Output of a DFT surrogate for real and hypothetical materials (not simulated directly)

crystal; space group; method; result
Co2 La4 Mg2 Pd3 Y2; P-42m; ML-r2SCAN; formation energy -0.38 eV/atom
Tm on ZnO(10-10); -; ML-r2SCAN; interface energy -7.10 J/m²